# Output of a DFT surrogate for possibly hypothetical materials (not simulated directly)

Calculations on Sc(10-10)/MoSe2 monolayer with ML-r²SCAN+rVV10 with HSE06 band edges (remark: this method failed a lab check) yield an electron barrier of 1.0 eV. Calculations on NbN(100)/TiS3 monolayer with ML-r²SCAN+rVV10 with HSE06 band edges (remark: this method failed a lab check) yield an electron barrier of 0.1 eV.